Machine-learning estimates for real and hypothetical materials (not calculations):

Q: What does ML-r2SCAN+rVV10 give for Fe5B9PtO23 (space group C2/m)?
A: The bulk modulus K is 178 GPa.

Task: estimate the ML-r2SCAN+rVV10 result for a-(ZnO)0.49(SnO2)0.26(SiO2)0.25 (remark: a learned potential made the glass).
Answer: elastic modulus (E) 96 GPa

Q: What does ML-HSE06 with spin–orbit coupling give for the In0.25Al0.75P0.4375Sb0.5625/Cd0.1875Mg0.8125S0.4375Se0.5625 heterojunction, pseudomorphic on In0.625Ga0.375As(110) (remark: this method failed a lab check)?
A: The CBM of the second layer relative to the first layer is -0.3 eV.

Q: What does ML-r2SCAN give for trigonal Hf4N6Sr3Ta2 (space group P3_1)?
A: The E_f is -1.3 eV per atom.

Q: What does ML-r2SCAN give for tetragonal Au4CaGa2 (space group I4/mcm)?
A: The E_f is -0.5 eV per atom.

Task: estimate the ML-r2SCAN+rVV10 with HSE06 band edges result for a CuScO2(11-20) [P6_3/mmc]/GaP(110) [F-43m] stack.
Answer: VBM of the film relative to the substrate -0.7 eV

Q: What does ML-r2SCAN give for orthorhombic Au4BaLa4(1 1 0) surface (space group Immm)?
A: The surface energy σ is 0.7 J/m².

Q: What does ML-r2SCAN give for triclinic C11H10N2O4 (space group P-1)?
A: The hole effective mass mp* is 8 m_e.

Q: What does ML-HSE06 give for monoclinic Se3V (space group Cm)?
A: The predicted bandgap energy is 1.0 eV.

Q: What does ML-HSE06 give for triclinic Br7Cd2H3I3La3 (space group P1)?
A: The predicted bandgap energy is 4.1 eV.

Q: What does ML-HSE06 with spin–orbit coupling give for the Si0.75Ge0.25/Si0.3125Ge0.65625Sn0.03125 heterojunction, pseudomorphic on Si(110) (remark: this method failed a lab check)?
A: The CBM of the second layer relative to the first layer is 0.0 eV.

Task: estimate the ML-r2SCAN result for orthorhombic Ni2ScZr (space group Amm2).
Answer: modulus of rigidity 34 GPa

Q: What does ML-r2SCAN+rVV10 with HSE06 band edges give for a Fe(110) coating on BN(110) (zinc blende type)?
A: The φBn is 3.1 eV.

Q: What does ML-r2SCAN+U give for a neutral vacant Ni site in tetragonal CuMnNiO4 (space group P4_122) (Ni-rich)?
A: The formation enthalpy is 3.3 eV.

Q: What does ML-r2SCAN+U and HSE06 give for monoclinic NiTa2O6·4H2O (space group C2/c)?
A: The static dielectric constant κ is 9.

Q: What does ML-r2SCAN+rVV10 with HSE06 band edges give for 1L Bi2Te3/RuAl(110) (remark: this method failed a lab check)?
A: The φBn is -0.5 eV.